Estimates, from a fitted model

For each compound: ML-estimated highest zone-centre phonon frequency [cm⁻¹]; ML-estimated formation enthalpy [eV atom⁻¹]; ML-estimated indentation hardness [GPa]
AgPTe | 381 -0.05 2.04
Se0.08Na0.92N3 (R-3m) | 2082 0.11 0.70
TbNa3B2O6 (P21/c) | 1293 -2.8 4.70
SnK2As2 | 247 -0.48 1.61
CoBa2SO6 | 1049 -2.4 5.1
Mn3Cr7O13Br | 668 -2.3 10.5
MnSbSe3 | 226 -0.48 1.19
CrMgSr2O6 | 786 -2.7 9.5
ZrP2F2O6 (P-3m1) | 1194 -3.0 6.4
cobalt(III) sulfide | 403 -0.53 6.7
YGaGe | 246 -0.71 3.57
Mo2CuLi2S8 | 523 -0.77 2.23
KAgGe2 | 322 -0.07 1.94
NaCsO | 341 -1.3 1.48
Al2Pr3Yb2Li3O12 | 757 -3.4 10.0
ErCsO2 | 478 -3.0 4.57